Formula & Functional & Interface dipole [eV] \\
\hline
CaF2(110) on tetragonal BaTiO3(100), coincidence cell 3 & ML-r2SCAN+rVV10 & -1.33 \\
F-43m TmNiSb(110) on Pn-3m Ag2O(110) & ML-r2SCAN+rVV10 & -0.38 \\